Estimated by a model fitted to DFT

the BaS3(100)/SiC(100) [F-43m] interface was studied in ML-estimated r2SCAN+rVV10, where its work of separation equals 3.19 J/m².
Im-3m Ta(110) on P-6m2 WC(10-11) was studied in ML-estimated r2SCAN+rVV10, where its work of separation equals 5.53 J/m².
Within ML-estimated r2SCAN+rVV10, the Co2MnSi(110)/SrIn2P2(0001) interface (remark: this method failed a lab check: work of separation) is found to have a work of separation of 2.21 J/m².
Within ML-estimated r2SCAN+rVV10, the NiAl(110)/ZnGa2O4(110) interface (remark: this method failed a lab check: work of separation) is found to have a work of separation of 1.74 J/m².
Al(111) on VN(110) (rock salt structure) was studied in ML-estimated r2SCAN+rVV10 (remark: this method has passed no lab check, and failed one on pairs that react), where its work of separation equals 2.69 J/m².
Within ML-estimated r2SCAN+rVV10, the Au(111)/Ti(0001) interface is found to have a work of separation of 4.54 J/m².
Within ML-estimated r2SCAN+rVV10, the TiB2(10-11)/Ta2N(11-2-1) interface is found to have a work of separation of 4.36 J/m².
the Mo2N(101)/NbRuSb(100) interface was studied in ML-estimated r2SCAN+rVV10 (remark: this method failed a lab check: work of separation), where its work of separation equals 4.07 J/m².
the PtSi(011)/IrGe(001) interface was studied in ML-estimated r2SCAN+rVV10, where its work of separation equals 3.39 J/m².
Within ML-estimated r2SCAN+rVV10, the CuAu(110)/RuO2(101) interface is found to have a work of separation of 1.6 J/m².
Within ML-estimated r2SCAN+rVV10, Pm-3m Sc3InN(100) on P63cm GdInO3(10-10) (remark: this method failed a lab check: work of separation) is found to have a work of separation of 3.25 J/m².
the Sn(101)/V2O5(001) interface was studied in ML-estimated r2SCAN+rVV10 (remark: this method failed a lab check: work of separation), where its work of separation equals 0.78 J/m².
Within ML-estimated r2SCAN+rVV10, P4/mmm MnIr(112) on P63/mmc Ti2AlC(0001) is found to have a work of separation of 4.7 J/m².
the Ir(100)/CoCr2O4(110) interface was studied in ML-estimated r2SCAN+rVV10 (remark: this method failed a lab check: work of separation), where its work of separation equals 2.1 J/m².
the WB(112)/Cr3Si(100) interface was studied in ML-estimated r2SCAN+rVV10, where its work of separation equals 5.16 J/m².
Within ML-estimated r2SCAN+rVV10, the CuAu3(110)/OsAl2(110) interface (remark: this method failed a lab check: work of separation) is found to have a work of separation of 2.83 J/m².
Within ML-estimated r2SCAN+rVV10, the Hf3Te2(001)/NdCd(100) interface is found to have a work of separation of 1.79 J/m².
the CaTi2O4(021)/TaC(100) interface was studied in ML-estimated r2SCAN+rVV10, where its work of separation equals 2.56 J/m².
Within ML-estimated r2SCAN+rVV10, the hexagonal MoS2(0001)/SnS2(0001) interface is found to have a work of separation of 0.27 J/m².
Within ML-estimated r2SCAN+rVV10, the YGe(001)/MgO2H2(0001) interface (remark: this method failed a lab check: work of separation) is found to have a work of separation of 0.83 J/m².
the NbGe2(10-10)/YN(100) interface was studied in ML-estimated r2SCAN+rVV10 (remark: this method failed a lab check: work of separation), where its work of separation equals 1.87 J/m².
Pm-3m HfRu(100) on Cmcm AgCuS(100) was studied in ML-estimated r2SCAN+rVV10 (remark: this method failed a lab check: work of separation), where its work of separation equals 2.98 J/m².
the Pt(100)/LaH2(111) interface was studied in ML-estimated r2SCAN+rVV10, where its work of separation equals 4.07 J/m².
Within ML-estimated r2SCAN+rVV10, the InTe(110)/TiO2(101) [I41/amd] interface (remark: this method failed a lab check: work of separation) is found to have a work of separation of 0.43 J/m².